Values estimated by a neural network for real and hypothetical materials.

When Bi₃In₃Se₂S₇ (R3m, No. 160) is calculated with ML-r2SCAN+rVV10 and r2SCAN, the effective mass of the hole polaron is 1.6 m_0.
We ran ML-r2SCAN+rVV10 and r2SCAN on Sr₅OS₄ (I4, No. 79) and found that its effective mass of the hole polaron is 2.3 m_0.
We ran ML-r2SCAN+rVV10 and r2SCAN on In₄Te₄SeS (C2/m, No. 12) and found that its effective mass of the hole polaron is 0.8 m_0.
We ran ML-r2SCAN+rVV10 and r2SCAN on Ba₅OSe₄ (I4, No. 79) and found that its effective mass of the hole polaron is 2.4 m_0.
We ran ML-r2SCAN+rVV10 and r2SCAN on CdMgTe₂ (Pmc2₁, No. 26) and found that its effective mass of the hole polaron is 0.9 m_0.
We ran ML-r²SCAN on MoAg₂O₄ (Fddd, No. 70) and found that its effective mass of the hole polaron is 4 m_0.
When CoP₂S₆ (C2, No. 5) is calculated with ML-r2SCAN+rVV10 and r2SCAN, the effective mass of the hole polaron is 1.6 m_0.
We ran ML-r²SCAN on SrLi₂GeO₄ (I4̄2m, No. 121) and found that its effective mass of the hole polaron is 8 m_0.
When HgCdBeO₃ (Cmc2₁, No. 36) is calculated with ML-r²SCAN, the effective mass of the hole polaron is 3.5 m_0.
When Ga₂Zn₃Se₃S₃ (P3m1, No. 156) is calculated with ML-r2SCAN+rVV10 and r2SCAN, the effective mass of the hole polaron is 1.5 m_0.
When Nb₃La₃Sr₂O₁₄ (C2, No. 5) is calculated with ML-r2SCAN+rVV10 and r2SCAN, the effective mass of the hole polaron is 9 m_0.
We ran ML-r2SCAN+rVV10 and r2SCAN on Li3Nb8Ag21Te32 (P2221) and found that its effective mass of the hole polaron is 0.7 m_0.